* orthorhombic Hg$_3$GeBr$_2$ [Cmce]: ML-r2SCAN+rVV10 (remark: without LO-TO splitting) ω$_{max}$(Γ) 247 cm-1
* tetragonal GdYH$_2$O$_2$ [P4/nmm]: ML-HSE predicted band gap 3.5 eV
* MgGeO3 [C2/c], Sn on Ge's site: ML-r2SCAN with HSE06 band edges (remark: further charges may be stable) (+/0) defect level above the top of the valence band 0.6 eV
* triclinic C$_{20}$H$_{18}$N$_2$O$_2$S$_2$(0 0 1) surface [P$\bar{1}$]: ML-r2SCAN+rVV10 ionization energy 5.2 eV
* orthorhombic GeAsSe(001)/α-SeO$_2$(100): ML-r2SCAN+rVV10 with HSE06 band edges valence-band edge of the film above that of the substrate 3.1 eV
* tetragonal Y$_2$ZnGeO$_6$ [I$\bar{4}$2m], O$_\text{i}$ migration, ion charge: -2, path: the easiest: ML-r2SCAN on a learned potential's paths activation energy for migration 0.7 eV
* orthorhombic NaAlSnS$_4$ [Imma]: ML-r2SCAN+rVV10 predicted band gap 1.3 eV
* cubic Ti$_6$IrCo(2 1 1) surface [Pm$\bar{3}$]: ML-r²SCAN electron work function 3.7 eV
* CrVO4-type InVO$_4$(0 1 0) surface, from the bulk band edges: ML-HSE ionization energy 10.0 eV
* a-As$_{53}$Te$_{47}$ (at.%): ML-r2SCAN+D3 (remark: a learned potential made the glass) energy of formation (E$_{form}$) 0.1 eV per atom
* Ag(SbF6)F [Imma]: ML-r²SCAN hole mass 6 m_e
* ZnAl2S4 [Fd-3m], Ge on S's site, in the growth that favours it most: ML-r2SCAN with HSE06 band edges (remark: further charges may be stable) formation energy ΔE$_f$ with the Fermi level at the center of the bandgap 2.8 eV
* MgEr/Si(100) stack: ML-r²SCAN interface energy per unit area -0.6 J/m²
* tetragonal Mg$_3$Bi$_3$TaOs$_2$ [I4mm]: ML-r²SCAN predicted band gap 0.0 eV
* monoclinic Sr$_4$Nb$_2$O$_9$(0 0 1) surface [P2$_1$/c], from the bulk band edges: ML-r²SCAN ionization energy 4.6 eV
* trigonal Hf$_4$VC$_3$S$_2$ [P$\bar{3}$m1]: ML-r²SCAN Drude plasma frequency 2.7 eV
* orthorhombic MgCoF$_7$ [Imma]: ML-r2SCAN+U predicted band gap 1.2 eV
* rhombohedral KYS$_2$(0001) grown on orthorhombic GeSe(001), coincidence cell 2: ML-r2SCAN+rVV10 (remark: this method failed a lab check) work of separation per unit area 0.2 J/m²
* a-B$_4$N$_7$O$_{89}$ (at.%, mass density 3.233 g cm⁻³): ML-r2SCAN+rVV10 (remark: a learned potential made the glass) modulus of elasticity 325 GPa
* cubic ScS(100) deposited on hexagonal TlInS$_2$(0001): ML-r2SCAN+rVV10 with HSE06 band edges (remark: this method failed a lab check) E$_c$ − E$_F$ at the interface -0.3 eV
* Si0.875Sn0.125/Si0.34375Ge0.65625 on Si0.5Ge0.5(001): ML-HSE06 + SOC (remark: this method failed a lab check) valence-band edge of the first layer above that of the second layer -0.2 eV
* a-Al$_{33}$Si$_{52}$C$_{15}$ (at.%, mass density 2.881 g cm⁻³): ML-r²SCAN (remark: a learned potential made the glass) ε$_s$ 19
* triclinic Cs$_3$Ga$_4$Fe$_{12}$Se$_{13}$S$_3$ [P$\bar{1}$], F$_\text{Se}$: ML-r2SCAN+rVV10 with HSE06 band edges (remark: further charges may be stable) (+/0) defect level above the top of the valence band 0.9 eV
* hexagonal CaPt$_2$In(0001) surface [P6$_3$/mmc]: ML-r²SCAN electron work function 2.5 eV